According to ML-r²SCAN and r²SCAN+rVV10, SrMgP2Se6 (No. 146) has a normal-incidence reflectance below the band gap of 0.165.

At the ML-r²SCAN+rVV10 shifted to the HSE06 gap level, RbAgTcCl6 (No. 163) shows a refractive index at 589 nm for light polarized along c of 1.90.